## triclinic NaIn$_5$Te$_8$Mo$_2$S$_8$ [P$\bar{1}$, triclinic]
ML-r2SCAN+rVV10 results
predicted VBM–CBM gap: 0.59 eV